Machine-learning estimates, not calculations

Compound & Method & Work per unit area to separate the interface into two free surfaces [J/m2] \\
\hline
tetragonal PrOI (001) covered by monoclinic Ag2ZnSiS4 (010) & ML-r2SCAN+rVV10 & 0.2 \\